Machine-learning estimates for known or invented materials

an ML model of a dielectric-dependent hybrid + spin-orbit coupling run on SrTi₀.₅Sn₀.₅O₃/BaGeO₃ interface on a (001) SrTiO₃ substrate (remark: this method failed a lab check) finished: VBO (SrSn₀.₅Ti₀.₅O₃ relative to BaGeO₃) = -0.4 eV
an ML model of a dielectric-dependent hybrid + spin-orbit coupling run on β-In₀.₅Al₀.₅GaO₃/β-AlGa₀.₇₅In₀.₂₅O₃ interface on a (−201) β-Al₀.₂₅Ga₁.₇₅O₃ substrate (remark: this method failed a lab check) finished: VBO (β-Al₀.₅In₀.₅GaO₃ relative to β-AlIn₀.₂₅Ga₀.₇₅O₃) = 0.5 eV
an ML model of a dielectric-dependent hybrid + spin-orbit coupling run on Bi₀.₅La₀.₅ScO₃/CaTiO₃ interface on a (001) PrScO₃ substrate (remark: this method failed a lab check) finished: VBO (La₀.₅Bi₀.₅ScO₃ relative to CaTiO₃) = 0.6 eV
an ML model of a dielectric-dependent hybrid + spin-orbit coupling run on β-Al₀.₇₅In₀.₅Ga₀.₇₅O₃/β-AlGa₀.₅In₀.₅O₃ interface on a (010) β-Al₀.₇₅Ga₁.₂₅O₃ substrate (remark: this method failed a lab check) finished: VBO (β-Al₀.₇₅In₀.₅Ga₀.₇₅O₃ relative to β-AlIn₀.₅Ga₀.₅O₃) = 0.1 eV
an ML model of a dielectric-dependent hybrid + spin-orbit coupling run on β-AlGa₀.₇₅In₀.₂₅O₃/β-Al₀.₂₅In₀.₂₅Ga₁.₅O₃ interface on a (010) β-Al₀.₅Ga₁.₅O₃ substrate (remark: this method failed a lab check) finished: VBO (β-AlIn₀.₂₅Ga₀.₇₅O₃ relative to β-Al₀.₂₅In₀.₂₅Ga₁.₅O₃) = -0.1 eV
an ML model of a dielectric-dependent hybrid + spin-orbit coupling run on LaAl0.75Lu0.25O3/K0.5Na0.5TaO3 on K0.5Na0.5Ta0.25Nb0.75O3(001) (remark: this method failed a lab check) finished: VBO (LaAl₀.₇₅Lu₀.₂₅O₃ relative to K₀.₅Na₀.₅TaO₃) = 0.3 eV
an ML model of a dielectric-dependent hybrid + spin-orbit coupling run on K0.5Ag0.5Nb0.75Sb0.25O3/K0.5Na0.5TaO3 on LaAl0.75Y0.25O3(001) (remark: this method failed a lab check) finished: VBO (K₀.₅Ag₀.₅Nb₀.₇₅Sb₀.₂₅O₃ relative to K₀.₅Na₀.₅TaO₃) = 0.5 eV
an ML model of a dielectric-dependent hybrid + spin-orbit coupling run on La0.5Y0.5Al0.25Ga0.75O3/KTa0.5Nb0.5O3 on LaAl0.75Lu0.25O3(001) (remark: this method failed a lab check) finished: VBO (La₀.₅Y₀.₅Al₀.₂₅Ga₀.₇₅O₃ relative to KTa₀.₅Nb₀.₅O₃) = -0.1 eV
an ML model of a dielectric-dependent hybrid + spin-orbit coupling run on β-Ga₁.₂₅Al₀.₇₅O₃/β-Ga₁.₇₅In₀.₂₅O₃ interface on a (−201) β-AlGaO₃ substrate (remark: this method failed a lab check) finished: VBO (β-Al₀.₇₅Ga₁.₂₅O₃ relative to β-In₀.₂₅Ga₁.₇₅O₃) = -0.3 eV
an ML model of a dielectric-dependent hybrid + spin-orbit coupling run on LaInO₃/BaTi₀.₇₅Sn₀.₂₅O₃ interface on a (001) CaSnO₃ substrate (remark: this method failed a lab check) finished: VBO (LaInO₃ relative to BaSn₀.₂₅Ti₀.₇₅O₃) = 0.3 eV
an ML model of a dielectric-dependent hybrid + spin-orbit coupling run on Ba0.5Ca0.5Hf0.25Ti0.75O3/SrSnO3 on Sr0.5Pb0.5TiO3(001) (remark: this method failed a lab check) finished: VBO (Ba₀.₅Ca₀.₅Hf₀.₂₅Ti₀.₇₅O₃ relative to SrSnO₃) = 0.8 eV
an ML model of a dielectric-dependent hybrid + spin-orbit coupling run on β-Ga₀.₇₅Al₁.₂₅O₃/β-Al₁.₂₅In₀.₂₅Ga₀.₅O₃ interface on a (−201) β-Ga₂O₃ substrate (remark: this method failed a lab check) finished: VBO (β-Al₁.₂₅Ga₀.₇₅O₃ relative to β-Al₁.₂₅In₀.₂₅Ga₀.₅O₃) = -0.2 eV
an ML model of a dielectric-dependent hybrid + spin-orbit coupling run on β-In₀.₅Al₁.₅O₃/β-Ga₁.₂₅Al₀.₇₅O₃ interface on a (010) β-Al₀.₂₅Ga₁.₇₅O₃ substrate (remark: this method failed a lab check) finished: VBO (β-Al₁.₅In₀.₅O₃ relative to β-Al₀.₇₅Ga₁.₂₅O₃) = -0.3 eV
an ML model of a dielectric-dependent hybrid + spin-orbit coupling run on Ag₀.₅Na₀.₅SbO₃/Ag₀.₅K₀.₅SbO₃ interface on a (001) BiAl₀.₂₅Sc₀.₇₅O₃ substrate (remark: this method failed a lab check) finished: VBO (Na₀.₅Ag₀.₅SbO₃ relative to K₀.₅Ag₀.₅SbO₃) = 0.1 eV
an ML model of a dielectric-dependent hybrid + spin-orbit coupling run on SrGe₀.₇₅Zr₀.₂₅O₃/KTaO₃ interface on a (001) SrSn₀.₅Ti₀.₅O₃ substrate (remark: this method failed a lab check) finished: VBO (SrZr₀.₂₅Ge₀.₇₅O₃ relative to KTaO₃) = 0.2 eV
an ML model of a dielectric-dependent hybrid + spin-orbit coupling run on Sr₀.₅Ca₀.₅Hf₀.₂₅Sn₀.₇₅O₃/Pb₀.₅Ba₀.₅ZrO₃ interface on a (001) AgNbO₃ substrate (remark: this method failed a lab check) finished: VBO (Sr₀.₅Ca₀.₅Hf₀.₂₅Sn₀.₇₅O₃ relative to Ba₀.₅Pb₀.₅ZrO₃) = -1.4 eV